# Predictions of a model fitted to DFT for real and hypothetical materials

ML-r²SCAN+rVV10 run on a-Al-Ta-Si-La-O-N (cation ratio Al:Ta:Si:La = 78:12:6:4, N/(N+O) = 0.33) (remark: a learned potential made the glass) finished: material density = 4.31 g cm⁻³
ML-r²SCAN run on Co–Mo–B amorphous alloy (79 at.% Co, 11 at.% Mo and 10 at.% B) (remark: a learned potential made the glass) finished: material density = 8.88 g cm⁻³
ML-r²SCAN+rVV10 run on a-PbTeBiOx (Pb:Te:Bi = 42:35:23) (remark: a learned potential made the glass) finished: material density = 7.35 g cm⁻³
ML-r²SCAN+rVV10 run on amorphous Si88B9Al3 oxynitride with 22% N (remark: a learned potential made the glass) finished: material density = 2.38 g cm⁻³
ML-r²SCAN+rVV10 run on a-Sb–Te–Se (2 at.% Sb, 3 at.% Te and 95 at.% Se) (remark: a learned potential made the glass) finished: material density = 4.29 g cm⁻³
ML-r²SCAN run on a-Mo–Ti–N (64 at.% Mo, 28 at.% Ti and 8 at.% N) (remark: a learned potential made the glass) finished: material density = 8.21 g cm⁻³
ML-r²SCAN+rVV10 run on a-Al-Zr-O-N (cation ratio Al:Zr = 59:41, N/(N+O) = 0.15) (remark: a learned potential made the glass) finished: material density = 4.27 g cm⁻³
ML-r²SCAN run on Fe–Hf–C amorphous alloy (75 at.% Fe, 15 at.% Hf and 10 at.% C) (remark: a learned potential made the glass) finished: material density = 9.18 g cm⁻³